# Surrogate-model predictions

At the ML-r²SCAN+rVV10 with HSE06 band edges level, a Cu3Al(100) contact to InAs(111)A (remark: this method failed a lab check) shows a ΦBn of -0.12 eV.

At the ML-r²SCAN+rVV10 with HSE06 band edges level, a bcc W(100) contact to AlN(10-10) (remark: this method failed a lab check) shows a ΦBn of 2.52 eV.

According to ML-r²SCAN+rVV10 with HSE06 band edges, an AlB2(0001) contact to ZnSiAs2(110) (remark: this method failed a lab check) has a ΦBn of 0.85 eV.

According to ML-r²SCAN+rVV10 with HSE06 band edges, a TiN(100) contact to RbLuSe2(0001), fit 2 (remark: this method failed a lab check) has a ΦBn of 2.59 eV.

At the ML-r²SCAN+rVV10 with HSE06 band edges level, a VH2(110) contact to ZnAl2O4(110) (remark: this method failed a lab check) shows a ΦBn of 2.38 eV.

At the ML-r²SCAN+rVV10 with HSE06 band edges level, a PdCoO2(01-15) contact to KLaO2(10-14) (remark: this method failed a lab check) shows a ΦBn of 2.69 eV.

According to ML-r²SCAN+rVV10 with HSE06 band edges, a HfTe3(001) contact to MgSb2O6(101) (remark: this method failed a lab check) has a ΦBn of 0.49 eV.

According to ML-r²SCAN+rVV10 with HSE06 band edges, a CuAl(11-2) contact to BaGeO3(001) (remark: this method failed a lab check) has a ΦBn of 0.53 eV.

At the ML-r²SCAN+rVV10 with HSE06 band edges level, a Fe(110) contact to CaMoO4(001) (remark: this method failed a lab check) shows a ΦBn of 0.62 eV.

According to ML-r²SCAN+rVV10 with HSE06 band edges, a CoAl(110) contact to MoO3(100) (remark: this method failed a lab check) has a ΦBn of 0.19 eV.

According to ML-r²SCAN+rVV10 with HSE06 band edges, a Ni3N(0001) contact to MgSb2O6(101) (remark: this method failed a lab check) has a ΦBn of 0.23 eV.

According to ML-r²SCAN+rVV10 with HSE06 band edges, Fm-3m Ag(111) on P42/mnm MgF2(100) (remark: this method failed a lab check) has a ΦBn of 2.37 eV.